Mn3Zn6HgS10 (manganese zinc mercury sulfide) (Pnma, No. 62) was studied in ML-r²SCAN+rVV10, where its E_f equals -0.91 eV per atom.

Li2Ca2Zr3S9 (lithium calcium zirconium sulfide) (C2/m, No. 12) was studied in ML-DFT-r2SCAN, where its static k value equals 23.7.

The (21-30) surface of Hf3W2Si3 (P63/mcm) was studied in ML-r²SCAN+rVV10, where its WF equals 4.37 eV.

Within ML-r²SCAN+rVV10, the cubic ZrRh3(100)/hexagonal CdS(10-10) interface (remark: this method failed a lab check) is found to have a separation work of 2.22 J m⁻².

Within ML-r²SCAN+rVV10, a single palladium impurity atom in arsenic (R-3m, No. 166) is found to have an E_sol relative to the pure solute element of 0.04 eV.

Within ML-DFT-HSE06, Ac12Cr6RuAu3S6 (C2/m) is found to have an estimated band gap of 0.00 eV.

Within ML-DFT-r2SCAN, intermetallic MgFeIr3Be (P3m1, No. 156) is found to have a bare plasma frequency ω_pl of 4.60 eV.

Within ML-DFT-r2SCAN, a (001) slab of V2CoB2 (vanadium cobalt boride) (Immm, No. 71) is found to have a WF of 4.03 eV.

Within ML-DFT-r2SCAN, a (0001) slab of Ba2MgF6 (barium magnesium fluoride) (P-3m1, No. 164) is found to have an ionization energy of 7.51 eV.

K2PtTe2 (Immm) was studied in ML-DFT-HSE06, where its estimated band gap equals 1.50 eV.

A (110) slab of CaNpCo2F10 (calcium neptunium cobalt fluoride) (P-1, No. 2) (from the bulk band edges) was studied in ML-r²SCAN+U, where its ionization energy equals 6.90 eV.

a hexagonal ScTe(10-11) contact to B3 AlSb(110) was studied in ML-r²SCAN+rVV10 with HSE06 band edges (remark: this method failed a lab check), where its n-type Schottky barrier equals 0.92 eV.

the interface of SrHfO3 with Sr0.5Pb0.5SnO3, (001) orientation, at the in-plane lattice constant of SrTiO3 was studied in an ML model of a dielectric-dependent hybrid with spin–orbit coupling (remark: this method failed a lab check), where its barrier height for electrons going from SrHfO3 to Sr0.5Pb0.5SnO3 equals -2.02 eV.

Within ML-DFT-r2SCAN, CaV2Fe4Ge3 (calcium vanadium iron germanide) (P6_3/mmc, No. 194) is found to have a bare plasma frequency ω_pl of 2.08 eV.

Within ML-HSE06 on a learned potential's paths, lithium vacancy hopping in Li2N2H6Te (P-3m1, No. 164) (ion charge: 2, path: the easiest) is found to have an activation barrier for hopping of 0.46 eV.

Within ML-DFT-PBEsol, SrLaHf2N4 (strontium lanthanum hafnium nitride) (R-3m, No. 166) is found to have an estimated band gap of 0.00 eV.

FeYLiNa2H9 (C2/c, No. 15) was studied in ML-DFT-HSE06, where its estimated band gap equals 2.90 eV.

Within ML-r²SCAN+rVV10 with HSE06 band edges, the rhombohedral YOF(0001)/hexagonal GaS(0001) interface is found to have a barrier height for holes going from YOF to GaS of -1.26 eV.

Mg2NH3F4 (R-3m, No. 166) was studied in ML-r²SCAN+rVV10, where its E_f equals -2.43 eV per atom.

Within ML-DFT-r2SCAN, a Mg3La/Si(001) Schottky junction is found to have an interface energy per unit area of 0.00 J m⁻².

Within ML-r²SCAN+U, RbAu5O13 (P21) is found to have an estimated band gap of 1.09 eV.

Within ML-HSE06 with spin–orbit coupling, the interface of AlAs0.1875Sb0.8125 with AlSb, (110) orientation, at the in-plane lattice constant of GaSb (remark: this method failed a lab check) is found to have a barrier height for electrons going from AlAs0.1875Sb0.8125 to AlSb of 0.02 eV.

Si2Ge2S3 (P2/c, No. 13) was studied in ML-DFT-r2SCAN, where its electronic dielectric permittivity ε_el (r2SCAN meta-GGA) equals 7.63.

Within an ML model of the study of a defect (r²SCAN+rVV10, against HSE06's band edges, with one trapped carrier's self-interaction removed), an interstitial hydrogen atom (H_{i}) in AgHg2GaS4 (silver mercury gallium sulfide) (I-42m, No. 121) (remark: further charges may be stable) is found to have a ΔH_f of the defect at E_F = E_VBM + E_g/2 in its most favorable growth limit of 0.64 eV.